A fitted model's guesses for materials that may not exist:

When SrSc2P4 (Immm) is calculated with ML-r2SCAN, the characteristic Debye temperature Θ is 429 K.